A fitted model's guesses for materials that may not exist (not first-principles results)

We ran ML-r2SCAN+rVV10 on a learned potential's paths on Ne vacancy diffusion in Ne (space group Fm-3m) (path: the easiest) and found that its migration barrier is 0.09 eV.